Estimates, from a fitted model

Table 1. Selected properties of U0.15Sn2.85O6. ML-estimated formation enthalpy per atom: -2.15 eV per atom
Table 1. Selected properties of USiCu. ML-estimated volume per atom: 17.72 Å³